{"compound": "Cd0.9375Zn0.0625Te/Zn0.5625Hg0.4375Te interface, strained to Cd0.375Mg0.625Te (001)", "method": "ML-HSE06+SOC", "remark": "this method failed a lab check", "conduction band offset Ec(Hg0.4375Zn0.5625Te) − Ec(Zn0.0625Cd0.9375Te) [eV]": -0.3}
{"compound": "ZrSi2 on AlSb(110)", "method": "ML-r2SCAN", "interfacial energy [J/m^2]": 0.8}
{"compound": "Ba2Na3VAtH8", "space_group": "Fm-3m, no. 225", "method": "ML-r2SCAN", "electronic dielectric permittivity εel (r2SCAN meta-GGA)": 3.9}
{"compound": "Ta2OsAl3", "space_group": "P63/mmc", "system": "(10-13) surface", "method": "ML-r2SCAN", "work function [eV]": 4.2}
{"compound": "Y8C3Se4S", "space_group": "R-3m, no. 166", "system": "(01-15) facet", "method": "ML-r2SCAN", "work function [eV]": 2.7}
{"compound": "ThMn3TlVTe9", "space_group": "P4/mmm", "method": "ML-r²SCAN+rVV10", "bulk elastic modulus [GPa]": 36}
{"compound": "C54 RuAl2(001)/trigonal AgScSe2(10-10), coincidence cell 3", "method": "ML-r²SCAN+rVV10 with HSE06 band edges", "valence band offset Ev(RuAl2) − Ev(AgScSe2) [eV]": 0.8}
{"compound": "amorphous Al63Y20Si14B3 oxide", "method": "ML-r²SCAN+rVV10", "remark": "a learned potential made the glass", "density [g/cm³]": 3.5}
{"compound": "La2Ga3Sb6P4", "space_group": "P63mc, no. 186", "method": "ML-r2SCAN", "ρ(300 K) [micro-ohm cm]": 89}
{"compound": "amorphous Co38Si37B25 oxide", "method": "ML-r²SCAN with HSE06's shift", "remark": "a learned potential made the glass; this method failed a lab check", "estimated Tauc gap [eV]": 4.5}
{"compound": "P63/mmc Cr2AlC(0001) on P42/mnm MgF2(110)", "method": "ML-r²SCAN+rVV10", "remark": "this method failed a lab check", "work of separation W_sep [J/m^2]": 0.9}
{"compound": "Si(110) with a Rh2P overlayer", "method": "ML-r²SCAN with HSE06 band edges", "remark": "this method failed a lab check", "electron injection barrier [eV]": 0.5}
{"compound": "TiSi", "space_group": "Cmcm, no. 63", "system": "(021) facet", "method": "ML-r2SCAN", "work function [eV]": 4.2}
{"compound": "SrCu3AuTe2", "space_group": "P21/m, no. 11", "system": "(013) facet", "method": "ML-r2SCAN", "E_surf [J/m^2]": 0.4}
{"compound": "c-BN(001) with a TiRe overlayer", "method": "ML-r2SCAN", "interfacial energy [J/m^2]": 3.3}
{"compound": "amorphous Si57Ti31La12 oxynitride with 30% N", "method": "ML-HSE06", "remark": "a learned potential made the glass", "estimated band gap including tail states [eV]": 3.3}